Estimates for ideal, clean interfaces

estimated r²SCAN+rVV10 run on hexagonal NbSe₂(0001) on a tetragonal Pr₂O₂Te(101) substrate (remark: this method failed a lab check: work of separation) finished: work of separation = 0.69 J/m2
estimated r²SCAN+rVV10 run on P63/mmc AgAlO2(10-10) on Fm-3m PbS(110) finished: work of separation = 0.61 J/m2
estimated r²SCAN+rVV10 run on tetragonal Sr₃Ti₂O₇(001) on a cubic AgBr(100) substrate finished: work of separation = 0.96 J/m2
estimated r²SCAN+rVV10 run on cubic TiIr₃(110) on a cubic Ir(111) substrate finished: work of separation = 5.02 J/m2
estimated r²SCAN+rVV10 run on cubic TiRe(110) on a cubic Gd₂O₃(110) substrate (remark: this method failed a lab check: work of separation) finished: work of separation = 2.4 J/m2
estimated r²SCAN+rVV10 run on hexagonal TaS₂(0001) on an orthorhombic InVO₄(010) substrate (remark: this method failed a lab check: work of separation) finished: work of separation = 0.28 J/m2
estimated r²SCAN+rVV10 run on P63/mmc Ru(0001) on Fd-3m MgCu2(111) finished: work of separation = 4.14 J/m2
estimated r²SCAN+rVV10 run on tetragonal Hf₃Ge₂(110) on an orthorhombic MoO₃(100) substrate (remark: this method failed a lab check: work of separation) finished: work of separation = 3.02 J/m2
estimated r²SCAN+rVV10 run on tetragonal Ti₅Si₄(100) on a cubic V₃Ge(111) substrate finished: work of separation = 4.46 J/m2
estimated r²SCAN+rVV10 run on tetragonal TbAsO₄(100) on a tetragonal Zr₃GeO₈(103) substrate finished: work of separation = 1.25 J/m2
estimated r²SCAN+rVV10 run on tetragonal W₅Si₃(110) on a tetragonal CuAlTe₂(110) substrate (remark: this method failed a lab check: work of separation) finished: work of separation = 2.14 J/m2
estimated r²SCAN+rVV10 run on Pm-3m TbHg(110) on R-3m Ca2AsI(10-14) (remark: this method failed a lab check: work of separation) finished: work of separation = 1 J/m2
estimated r²SCAN+rVV10 run on WO₃(−101)–Sc(0001) interface (remark: this method failed a lab check: a work of adhesion's change between two substrates) finished: work of separation = 2.71 J/m2
estimated r²SCAN+rVV10 run on P63/mmc Zr3Al3C5(0001) on P63mc ZnO(0001)A (remark: this method failed a lab check: work of separation) finished: work of separation = 4.67 J/m2
estimated r²SCAN+rVV10 run on P63/mmc Re(0001) on I4/mcm Nb5Si3(100) finished: work of separation = 4.59 J/m2
estimated r²SCAN+rVV10 run on cubic Ni(100) on a cubic BAs(110) substrate (remark: this method failed a lab check: work of separation) finished: work of separation = 2.96 J/m2